Estimates, from a fitted model

Columns: ML-estimated total thermal conductivity [W/(m K)]; ML-estimated melting point [kelvins]; ML-estimated Debye θ [kelvin]; ML-estimated volume modulus [GPa]
Lu4Zn5Cd2Ge8 | 15 1161 270 78
Zr0.32I0.8Ir0.98Sb0.9 | 2.6 1574 210 83
Sr2CO3F2 | 1.9 1359 370 65
CaCr2S0.8O3.2 | 4.0 2066 540 141
Cd0.96Ca0.04Cr2Se4 | 2.9 1473 230 79
Mg2Ge0.41Si0.59 | 4.0 1344 530 54
MgNiSb (F-43m) | 59 1372 350 92
SnZn2 | 51 602 250 57